crystal	space group	system	method	result
c-BN(001) contacted by VCoSi	-	-	ML-r2SCAN meta-GGA	interface energy E_int 4.46 J m-2
cubic FeS2(100)/cubic Si(110) stack	-	-	ML-r2SCAN+rVV10 with HSE06 band edges	valence band discontinuity ΔE_v (positive if higher in the film) -1.25 eV
ZrO(CO3)	Pbcm, #57	(011) face, from the bulk band edges	ML-HSE06 hybrid DFT	ionization potential 8.73 eV
Y3ScSe4	Cmmm, #65	-	ML-r2SCAN+rVV10	bulk modulus B 88 GPa